Q: What does ML-r²SCAN give for In3Cd4AgSr2 in P-4m2?
A: The Drude plasma energy ħΩ_p is 5.05 eV.

Q: What does ML-r²SCAN give for Zr2Pd3Au2 in P-31m?
A: The Drude plasma energy ħΩ_p is 3.63 eV.

Task: estimate the ML-r²SCAN result for Pd2HfGa in Fm-3m.
Answer: Drude plasma energy ħΩ_p 4.88 eV

Task: estimate the ML-r²SCAN result for RhPd8Ir7Co14Al2 in P4/mmm.
Answer: Drude plasma energy ħΩ_p 3.98 eV

Q: What does ML-r2SCAN+rVV10 give for Co2TbAs2 in I4/mmm?
A: The Drude plasma energy ħΩ_p is 4.00 eV.

Task: estimate the ML-r²SCAN result for Sn3ZnTi5 in P6_3/mcm.
Answer: Drude plasma energy ħΩ_p 2.32 eV

Task: estimate the ML-r²SCAN result for Cd2Ni7 in R-3m.
Answer: Drude plasma energy ħΩ_p 4.57 eV

Q: What does ML-r²SCAN give for Ho2Rh3In5 in Ibam?
A: The Drude plasma energy ħΩ_p is 2.52 eV.

Task: estimate the ML-r²SCAN result for Be3Ni2Si in P-3m1.
Answer: Drude plasma energy ħΩ_p 5.81 eV

Task: estimate the ML-r²SCAN result for Ir7Pd2In3 in R-3m.
Answer: Drude plasma energy ħΩ_p 3.50 eV

Task: estimate the ML-r²SCAN result for BaPd2Zn3 in P6/mmm.
Answer: Drude plasma energy ħΩ_p 5.33 eV

Q: What does ML-r²SCAN give for Ga4Cd in I4/m?
A: The Drude plasma energy ħΩ_p is 9.75 eV.

Task: estimate the ML-r²SCAN result for NiCu5CoCaAs3 in I-4m2.
Answer: Drude plasma energy ħΩ_p 2.92 eV

Q: What does ML-r²SCAN give for SnGa4Zn3Ca2 in P-4m2?
A: The Drude plasma energy ħΩ_p is 4.90 eV.

Task: estimate the ML-r²SCAN result for La9InGa2Si12Rh8 in P-1.
Answer: Drude plasma energy ħΩ_p 2.21 eV

Q: What does ML-r²SCAN give for Ni10ZrY in Pmmm?
A: The Drude plasma energy ħΩ_p is 3.93 eV.